Machine-learning estimates, not calculations

formula & space group & case & functional & remark & transition level above valence band (-1/-2) [eV] \\
\hline
HfO2 & Pca21 & Ta on Hf's site next to Ti on Hf's site & estimated HSE06 & shallow levels aren't counted & 5.21 \\